Machine-learning estimates, not calculations

formula	symmetry	system	functional	remark	result
θ-Al2O3	C2/m	K on Al's site next to a vacancy of Al	ML-estimated HSE	shallow levels aren't counted	(2+/+) CTL above the VBM 0.26 eV
α-quartz GeO₂	-	nearest-neighbor V_Ge–Coᵢ pair	ML-estimated HSE	shallow levels aren't counted	(0/-) CTL above the VBM 3.56 eV
rutile SnO₂	-	nearest-neighbor Cu_Sn–In_Sn pair	ML-HSE	shallow levels aren't counted	(2-/3-) CTL above the VBM 2.05 eV
2H-AlN	-	nearest-neighbor Beᵢ–Coᵢ pair	ML-HSE	shallow levels aren't counted	(4+/3+) CTL above the VBM 0.9 eV